Estimates, from a fitted model

# ML-estimated energy of formation [eV/atom]; ML-estimated shear modulus G [GPa]
Ir0.67S1.98O0.02 -0.47 79
Cu0.2Ag0.8I -0.33 7.0
CeGeO4 -2.84 64
monoclinic K7Cu6F19 (#14) -2.43 26
Tb2Pb2O7 -2.33 73
LaFeC -0.31 41
boron diselenide (BSe2) -0.22 9
Rb2KEuCl6 -2.35 8
Ca(HS)2 -1.09 12
samarium oxyfluoride (SmOF) -4.18 65
Hf6ZnAgN9 -1.51 100
BTe -0.04 28
YGe2 -0.66 32
KPd3Pb2Br5Cl12 -0.84 6.4
K4Cl2O -1.81 10
NaIr 0.09 40
RbH2IO2 -1.14 6.8
CoSn3 -0.11 45
N0.96Cs0.04H4ClO4 -0.35 6.3
CdAlSiO4Cl -2.64 44
CsBrN4 -0.51 5.4
AsCl5 -0.59 4.4
Y0.8Ti0.2H1.88 -0.70 54
Hf3Co2Ge3Sb4O20 -2.19 43